Estimated by a model fitted to DFT

surrogate r2SCAN+rVV10 gives Pnma LaLuO3(100) on Pna21 BiInO3(010) a work of separation of 2.27 J/m².
surrogate r2SCAN+rVV10 predicts that a Fm-3m PaAs(100)/Fm-3m Fe3Si(100) junction has a work of separation of 3.89 J/m².
surrogate r2SCAN+rVV10 gives P42/mmc PtS(110) on R-3m CuGaO2(01-12) a work of separation of 0.75 J/m².
surrogate r2SCAN+rVV10 gives Bi(0001) deposited on Si-terminated RuSi(111) (remark: this method has passed no lab check, and failed one on pairs that react) a work of separation of 0.87 J/m².
surrogate r2SCAN+rVV10 predicts that I4/mmm Mn2Au(103) on C2/m In2Ge2O7(010) (remark: this method failed a lab check: work of separation) has a work of separation of 1.87 J/m².
surrogate r2SCAN+rVV10 predicts that a P2/c ZnWO4(110)/Pnnm CaBr2(010) junction has a work of separation of 0.69 J/m².
surrogate r2SCAN+rVV10 predicts that a P6/mmm HfB2(10-11)/Pm-3m TiRu(100) junction has a work of separation of 4.8 J/m².
surrogate r2SCAN+rVV10 predicts that a Fm-3m Th(111)/P63/mmc WB2(0001) junction has a work of separation of 3.84 J/m².